{"compound": "RaY2Si2O7F2", "space_group": "P-1, #2", "system": "F vacancy", "method": "ML-r²SCAN with HSE06 band edges", "remark": "further charges may be stable", "acceptor level (0/-1) above E_v [eV]": 6.15}
{"compound": "La3CuSiSe7", "space_group": "P63", "system": "Mn on Si's site", "method": "ML-HSE", "remark": "further charges may be stable", "acceptor level (0/-1) above E_v [eV]": 0.43}
{"compound": "ZnPtF6", "space_group": "R-3", "system": "Li on Zn's site", "method": "ML-r²SCAN with HSE06 band edges", "remark": "further charges may be stable", "acceptor level (0/-1) above E_v [eV]": 1.28}
{"compound": "lanthanum magnesium titanium nitride LaMgTiN3", "space_group": "I4mm, #107", "system": "La-on-N antisite defect", "method": "ML-HSE", "remark": "further charges may be stable", "acceptor level (0/-1) above E_v [eV]": 1.63}
{"compound": "PbFCl-type NdOCl", "system": "Cl vacancy", "method": "ML-r²SCAN with HSE06 band edges", "remark": "further charges may be stable; 4f levels left out", "acceptor level (0/-1) above E_v [eV]": 5.37}
{"compound": "beryllium zinc tungsten nitride Be3Zn3W2N8", "space_group": "C2/m, #12", "system": "vanadium atom occupying a W lattice site", "method": "ML-DD-RSH-CAM", "remark": "further charges may be stable", "acceptor level (0/-1) above E_v [eV]": 0.91}
{"compound": "CaSn(BO3)2", "space_group": "R-3, #148", "system": "N atom occupying an O lattice site", "method": "ML-HSE", "remark": "further charges may be stable", "acceptor level (0/-1) above E_v [eV]": 3.18}
{"compound": "ilmenite-type CaSnO3", "system": "W atom occupying a Sn lattice site", "method": "ML-r²SCAN with HSE06 band edges", "remark": "further charges may be stable", "acceptor level (0/-1) above E_v [eV]": 4.75}